Estimates for ideal, clean interfaces

With surrogate r²SCAN+rVV10, we obtain for R-3m NaInS2 (10-14) with a Pbca ZnAs (010) overlayer a work of separation (WoS) of 0.61 J/m^2. Calculations on Fd-3m LaNi2(111) on I4/mcm RbN3(001) with surrogate r²SCAN+rVV10 (remark: this method failed a lab check: work of separation) yield a work of separation (WoS) of 0.88 J/m^2.